Estimated by a model fitted to DFT

ZrSiO4, C on interstitial sites in charge state +2, zircon-type
functional: ML-predicted r2SCAN
activation energy for migration: 1.6 eV

monoclinic HfO2, Mn on interstitial sites with charge 0
functional: ML-estimated r2SCAN
hopping barrier for long-range diffusion: 2.61 eV

ZnTe, interstitial Mg, q = +2, zinc-blende
functional: ML-predicted r2SCAN
migration barrier: 0.78 eV

LiTaO3 (space group R3c), Te_O–V_O complex in charge state 0, rhombohedral
functional: ML-HSE06
migration enthalpy: 3.73 eV

rhombohedral LaAlO3, interstitially diffusing As in the +5 charge state
functional: estimated HSE06
migration barrier: 2.73 eV

Cu2O (space group Pn-3m), mobile interstitial S in the +2 charge state, cuprite
functional: estimated HSE06
activation energy for migration: 0.79 eV

ZnS (space group F-43m), vacancy-mediated N_S (V_S partner), q = -1, zinc-blende
functional: ML-r2SCAN
activation energy for migration: 2.69 eV

GaSb (space group F-43m), 0 state of Si on Ga moving with a neighbouring V_Ga, zinc-blende
functional: surrogate r2SCAN
activation energy for migration: 1.66 eV

C, Li_C bound to a nearest-neighbour C vacancy carrying total charge -3, diamond-cubic
functional: surrogate r2SCAN
rate-limiting migration barrier: 6.48 eV

tetragonal ZrO2, Cl_O–V_O pair in the -1 charge state
functional: surrogate HSE06
diffusion barrier: 2.89 eV

Ga2O3 (space group C2/m), As(i)(+1), β-phase
functional: ML-predicted HSE06
energy barrier for diffusion (excluding formation): 0.59 eV

TiO2 (space group P42/mnm), diffusing Fe interstitials [+3], rutile
functional: ML-estimated HSE06
migration enthalpy: 1.06 eV